These calculated values have been blurred a little, so none is exact

Q: What does approximate HSE06 give for the (C_O + La_Hf) complex in baddeleyite-type HfO2?
A: The E_b (isolated defects minus complex) for C_O′′ + La_Hf′ → (C_O-La_Hf)′′′ is -0.82 eV.